compound	functional	interface energy E_int [J m⁻²]
Co contact on ZnSe(001)	ML-r2SCAN	2.23
Ga contact on 6H-SiC(0001)	ML-r2SCAN	1.46